Estimates, from a fitted model

# ML-estimated band gap [eV]; ML-estimated melting point [K]; ML-estimated coefficient of thermal conductivity [W m⁻¹ K⁻¹]; ML-estimated enthalpy of formation [eV/at.]
ZnIn₂Se₃.₁Te₀.₉ = 1.71, 1300, 1.88, -0.66
Rb₂Se₂O₇ = 4.67, 660, 1.23, -1.28
Al₀.₉₉Fe₁.₀₁O₃ = 2.34, 1800, 10.5, -2.54
Ba₂ZnO₂Ni₀.₈Cu₁.₂Se₂ = 1.59, 1500, 1.43, -1.64
Sr₃BAs₀.₉₄P₀.₀₆O₃ = 2.66, 1800, 2.40, -2.58
Tl₀.₉In₀.₁F = 3.46, 660, 0.60, -1.76
In2.88PrRh0.12S6 = 1.10, 1400, 0.90, -1.14
Y0.99Ce0.01PO4 = 8.55, 1900, 9.9, -3.42
K₀.₉Na₀.₁TaWO₆ = 3.65, 1600, 2.19, -2.60
Cs₂Rb₂TiOs₃S₁₀ = 1.22, 1100, 0.81, -0.94
Nd6TiS11 = 1.58, 1800, 0.97, -2.21
Rb₂Hg₆S₇ = 1.60, 930, 0.58, -0.52
CaGaO4 = 4.35, 1300, 3.60, -2.01
NaCdSb = 0.50, 930, 1.12, -0.38
Tl2VCuS4 = 1.42, 960, 0.69, -0.61
Ba₃Mg₃Si₃N₈ = 3.46, 1800, 3.07, -1.24